A fitted model's guesses.

With ML-HSE06 + SOC, we obtain for the In0.4375Ga0.5625Sb–AlAs0.25Sb0.75 heterointerface, pseudomorphic on In0.3125Ga0.6875Sb(001) (remark: this method failed a lab check) a valence band discontinuity ΔE_v (positive if higher in In0.4375Ga0.5625Sb) of 0.45 eV. Calculations on the AlAs0.875P0.125–In0.6875Ga0.3125P heterointerface, pseudomorphic on MgS0.5Se0.5(001) with ML-HSE06 + SOC (remark: this method failed a lab check) yield a valence band discontinuity ΔE_v (positive if higher in AlAs0.875P0.125) of -0.08 eV. With ML-HSE06 + SOC, we obtain for the In0.25Al0.75As0.125P0.875–In0.5Al0.375Ga0.125P heterointerface, pseudomorphic on GaAs(110) (remark: this method failed a lab check) a valence band discontinuity ΔE_v (positive if higher in In0.25Al0.75As0.125P0.875) of -0.10 eV. With ML-HSE06 + SOC, we obtain for the In0.3125Ga0.6875As–AlAs0.3125P0.6875 heterointerface, pseudomorphic on GaSb(001) (remark: this method failed a lab check) a valence band discontinuity ΔE_v (positive if higher in In0.3125Ga0.6875As) of 0.51 eV. Calculations on AlAs/GaAs0.5625P0.4375 on AlAs0.8125P0.1875(001) with ML-HSE06 + SOC (remark: this method failed a lab check) yield a valence band discontinuity ΔE_v (positive if higher in AlAs) of -0.43 eV. With ML-HSE06 + SOC, we obtain for Al0.4375Ga0.5625Sb/InAs0.75P0.25 on GaSb(001) (remark: this method failed a lab check) a valence band discontinuity ΔE_v (positive if higher in Al0.4375Ga0.5625Sb) of 0.45 eV. Calculations on In0.9375Ga0.0625Sb/InSb on In0.9375Ga0.0625Sb(001) with ML-HSE06 + SOC (remark: this method failed a lab check) yield a valence band discontinuity ΔE_v (positive if higher in In0.9375Ga0.0625Sb) of 0.00 eV. Calculations on the AlAs0.5625Sb0.4375–ZnTe heterointerface, pseudomorphic on GaSb(110) with ML-HSE06 + SOC (remark: this method failed a lab check) yield a valence band discontinuity ΔE_v (positive if higher in AlAs0.5625Sb0.4375) of 0.20 eV.